Q: What does ML-r2SCAN meta-GGA give for trigonal LaPdNbO6 (space group P-31c)?
A: The Poisson ratio is 0.344.

Task: estimate the ML-HSE06 hybrid DFT result for C14H14N4O7 (space group P21).
Answer: predicted least direct gap 2.95 eV

Q: What does ML-r2SCAN+U and HSE06 give for monoclinic Al4O3(SbO4)2 (space group P21)?
A: The strongest infrared line is 644 cm-1.

Task: estimate the ML-r2SCAN meta-GGA result for tetragonal Zn5Cu3 (space group P4/mmm).
Answer: elastic constant (C11) 146 GPa

Task: estimate the ML-r2SCAN+rVV10 result for ZnGa12As2Se13 (space group Cm).
Answer: density 5.07 g/cm³

Task: estimate the ML-r2SCAN meta-GGA result for trigonal Ba2LaTiGa3Pt6 (space group P-3m1).
Answer: elastic constant (C33) 100 GPa

Task: estimate the ML-r2SCAN meta-GGA result for AlRh2Si3 (space group I4/mmm).
Answer: Debye temperature 418 K

Task: estimate the ML-r2SCAN meta-GGA result for cubic HfPd7 (space group Fm-3m).
Answer: density 12.5 g/cm³

Task: estimate the ML-r2SCAN+rVV10 result for orthorhombic Ti3MnP4 (space group Pmm2).
Answer: size of the spin polarisation at Fermi level 0.3 %

Task: estimate the ML-r2SCAN+rVV10 shifted to the HSE06 gap result for BiSeI (space group Pnma).
Answer: refractive index at long wavelengths 3.15

Q: What does ML-r2SCAN meta-GGA give for monoclinic Ti16VIn7Ir5Ru7 (space group P21/m)?
A: The interband ε2 (0.75 eV) is 31.8.

Q: What does ML-r2SCAN+rVV10 give for orthorhombic ordered ZrTe0.5Se1.5 (space group Immm) (remark: probably metallic, and in good metals electrons carry most of the heat)?
A: The minimum lattice thermal conductivity is 0.464 W/(m K).